Machine-learning estimates, not calculations

compound & symmetry & system & method & remark & result \\
\hline
θ-Al2O3 & C2/m & Mo on Al's site next to P on O's site & ML-estimated HSE06 & - & binding energy when E_F lies at the conduction band's bottom 0.36 eV \\
monoclinic HfO2 & P21/c & S_O substitutional defect directly beside an extra K atom between lattice sites & estimated HSE06 & - & pair binding energy for a Fermi level at the host's own trapped hole's level -1.71 eV \\
4H-SiC & P63mc & S on Si's site next to vanadium (V, which isn't a vacancy) on C's site & surrogate hybrid DFT (HSE06) & - & binding energy of the complex for neutral defects (positive if bound) 1.92 eV \\
alpha-GaN & - & nearest-neighbour configuration of a single S atom replacing N and the Mn_i defect & surrogate HSE06 & - & binding energy, neutral complex from neutral partners -0.11 eV \\
low quartz (SiO$_{2}$) & - & substitutional Zn on the Si site neighboring a vanadium interstitial defect & ML-estimated HSE06 & shallow levels aren't counted & (0/−) charge transition level below the CBM 3.87 eV \\
AlN & - & interstitially diffusing S in the +2 charge state, wurtzite & ML-predicted HSE06 & - & long-range migration barrier 1.72 eV \\
monoclinic ZrO2 & - & Cu-on-Zr substitution with a single F atom replacing O as its nearest neighbour & estimated HSE06 & - & binding energy (positive if they attract) (Cu_Zr(+1) + F_O(+1) → Cu_Zr–F_O(+2)) 0.15 eV \\